These calculated values have been blurred a little, so none is exact

Formula & Space group & Case & Theory & Remark & Result \\
\hline
Si & - & Co–C defect pair ($\mathrm{Co_{i}}$–$\mathrm{C_{Si}}$) & approximate HSE06 & - & E$_b$ for p-type limit, E$_F$ = E$_v$ (energy released on pairing) -0.52 eV \\
baddeleyite-type HfO$_2$ & - & Sr–Ba defect pair ($\mathrm{Sr_{Hf}}$–$\mathrm{Ba_{Hf}}$) & approximate HSE06 & - & E$_b$ for E$_F$ = E$_v$ + E$_g$/2 (energy released on pairing) -0.48 eV \\
4H-SiC & P63mc & P on Si's site next to interstitial O & approximate HSE06 & at or just beyond a band edge in HSE06 & (1+/2+) double donor level above the valence band -0.16 eV \\